Surrogate-model predictions for real and hypothetical materials:

formula, method, remark, result
Tl(0001)/orthorhombic perovskite-type LaScO3(010) interface, ML-r2SCAN+rVV10 with HSE06 band edges, -, barrier height ΦBn 2.65 eV
hexagonal BN(0001) covered by rutile IrO2(100), ML-r2SCAN+rVV10, this method failed a lab check, separation work 0.39 J m⁻²